* VZn₃O₅ in P4/mmm, No. 123: ML-r²SCAN min(E_non-FM) − EFM -5 meV per magnetic atom